Estimated by a model fitted to DFT

Formula & Functional & Remark & Interfacial work of separation [J/m^2] \\
\hline
P-3m1 Mg3Sb2(10-11) on P42/mnm GeO2(101) & ML-r2SCAN+rVV10 & - & 1.3 \\
film of tetragonal TiAl (110) on tetragonal K$_{2}$PdCl$_{4}$ (111) & ML-r2SCAN+rVV10 & this method failed a lab check: work of separation & 1.7 \\
Ga (010)/PtSi (210) & ML-r2SCAN+rVV10 & this method has passed no lab check, and failed one on pairs that react & 2 \\
film of tetragonal NbP (101) on orthorhombic PtGe$_{2}$ (101) & ML-r2SCAN+rVV10 & - & 2.5 \\
film of cubic PdAs$_{2}$ (100) on cubic ThRh$_{3}$ (110) & ML-r2SCAN+rVV10 & - & 3.3 \\
film of rhombohedral Y$_{2}$C (0001) on trigonal CaMg$_{2}$Bi$_{2}$ (0001) & ML-r2SCAN+rVV10 & this method failed a lab check: work of separation & 1.3 \\
Fm-3m Cu(100) on P63/mmc Zr(10-11) & ML-r2SCAN+rVV10 & - & 3.7 \\
Cmcm LaRh(010) on F-43m CdTe(110) & ML-r2SCAN+rVV10 & this method failed a lab check: work of separation & 1.2 \\
Pnma Cr3C2(001) on I-4 ZnIn2Te4(100) & ML-r2SCAN+rVV10 & this method failed a lab check: work of separation & 1.8 \\
film of hexagonal Cd (0001) on hexagonal Pt$_{2}$Si$_{3}$ (0001) & ML-r2SCAN+rVV10 & - & 1.7 \\
film of cubic Na (100) on cubic CaS (100) & ML-r2SCAN+rVV10 & this method failed a lab check: work of separation & 0.4 \\
film of tetragonal Sr$_{4}$As$_{2}$O (001) on SiO$_{2}$ (100) (I-42d) & ML-r2SCAN+rVV10 & - & 1.7 \\
film of rhombohedral Bi (01-12) on tetragonal Ta$_{2}$B (101) & ML-r2SCAN+rVV10 & - & 2.5 \\
F-43m TiPtGe(110) on Fd-3m Co3O4(110) & ML-r2SCAN+rVV10 & - & 3.5 \\
P-3m1 La2O3(0001) on Immm Sr2PdO3(001) & ML-r2SCAN+rVV10 & - & 1.2 \\
I4/mmm Mn2Au(001) on P6422 TaSi2(10-10) & ML-r2SCAN+rVV10 & - & 3.5 \\
film of hexagonal Ti (10-10) on cubic ErAuSn (110) & ML-r2SCAN+rVV10 & this method failed a lab check: work of separation & 3.1 \\
film of hexagonal Zr$_{5}$Ge$_{3}$ (0001) on cubic Ir (111) & ML-r2SCAN+rVV10 & - & 4.3 \\
I41/amd WB(001) on P21/c TaON(100) & ML-r2SCAN+rVV10 & this method failed a lab check: work of separation & 1.6 \\
film of orthorhombic SrNbO$_{3}$ (010) on cubic NaCl (110) & ML-r2SCAN+rVV10 & this method failed a lab check: work of separation & 0.8 \\
P63/mmc PtSn(10-11) on Pm-3m SrZrO3(100) & ML-r2SCAN+rVV10 & this method failed a lab check: work of separation & 1.3 \\
film of cubic Li (110) on trigonal B$_{2}$O$_{3}$ (01-11) & ML-r2SCAN+rVV10 & this method failed a lab check: work of separation & 0.9 \\
P213 CoSi(100) on Fm-3m NdSb(100) & ML-r2SCAN+rVV10 & - & 2.3 \\
TiAl (101)/4H-type SiC (11−20) & ML-r2SCAN+rVV10 & this method failed its lab check & 3.6 \\
Fd-3m ZnCr2O4(100) on Pm-3m KTaO3(100) & ML-r2SCAN+rVV10 & - & 1.6 \\
film of cubic LuMg (100) on cubic LaN (100) & ML-r2SCAN+rVV10 & this method failed a lab check: work of separation & 2.7 \\
film of tetragonal AcOCl (001) on tetragonal BaHCl (101) & ML-r2SCAN+rVV10 & - & 0.6 \\
P6/mmm LaCu2(10-10) on Pmc21 ScAlN2(110) [wurtzite (10-10)] & ML-r2SCAN+rVV10 & this method failed a lab check: work of separation & 1.9 \\
film of cubic ErMg (100) on cubic MgAu (110) & ML-r2SCAN+rVV10 & - & 2.2 \\
film of cubic SrTe (100) on orthorhombic Ca$_{2}$Si (001) & ML-r2SCAN+rVV10 & - & 0.6 \\
film of hexagonal BaAg$_{5}$ (0001) on tetragonal Mo$_{2}$N (001) & ML-r2SCAN+rVV10 & - & 2 \\
film of cubic LaSn$_{3}$ (111) on tetragonal FeNi (101) & ML-r2SCAN+rVV10 & - & 2.8 \\